orthorhombic intermetallic Ca2Ni2In [#71] by ML-r2SCAN → DOS at EF 0.589 per eV per atom
cubic intermetallic Cu6Au2Ga [#217] by ML-r2SCAN → DOS at EF 0.284 per eV per atom
rhombohedral Te3V3Sn2 [#155] by ML-r2SCAN → DOS at EF 0.290 per eV per atom
monoclinic Ti4W2C3As3 [#15] by ML-r2SCAN → DOS at EF 0.294 per eV per atom